Task: estimate the ML-HSE06 result for rhombohedral NaBi$_2$PaS$_6$ (R3).
Answer: predicted band gap 2.44 eV

Q: What does ML-r²SCAN give for rhombohedral Mg$_4$AlPt$_2$ (R$\bar{3}$m)?
A: The plasma frequency is 5.26 eV.